Machine-learning estimates, not calculations

ML-predicted r²SCAN+rVV10 predicts that the orthorhombic NbB(111)/cubic CuI(110) interface (remark: this method failed a lab check: work of separation) has a separation work of 1.5 J/m2.

ML-predicted r²SCAN+rVV10 predicts that Cmcm ScGe(010) on P-3m1 CaZn2P2(10-11) (remark: this method failed a lab check: work of separation) has a separation work of 1.4 J/m2.